Estimated by a model fitted to DFT

Al(111) on Ti-ended Ti3AlC2(0001) (312 MAX structure) was studied in ML-predicted r²SCAN+rVV10 (remark: this method has passed no lab check, and failed one on pairs that react), where its work of separation equals 3.7 J m⁻².
Within ML-predicted r²SCAN+rVV10, NiSi2(110) on TiRu(100) is found to have a work of separation of 4.3 J m⁻².
Within ML-predicted r²SCAN+rVV10, Ni(111)/LaB6(111) (remark: this method has passed no lab check, and failed one on pairs that react) is found to have a work of separation of 2.9 J m⁻².
NdSF(001) on ZrOS(100) was studied in ML-predicted r²SCAN+rVV10, where its work of separation equals 1.5 J m⁻².
Within ML-predicted r²SCAN+rVV10, TaB(111) on cubic TaN(100) is found to have a work of separation of 3.5 J m⁻².
TaGe2(10-10) on InP(110) was studied in ML-predicted r²SCAN+rVV10 (remark: this method failed a lab check: work of separation), where its work of separation equals 1.6 J m⁻².
Within ML-predicted r²SCAN+rVV10, Zr5Si3(10-10) on YB2(10-11) is found to have a work of separation of 2.9 J m⁻².
Within ML-predicted r²SCAN+rVV10, MoP(10-10) on Xe(100) (remark: this method failed a lab check: work of separation) is found to have a work of separation of 0.2 J m⁻².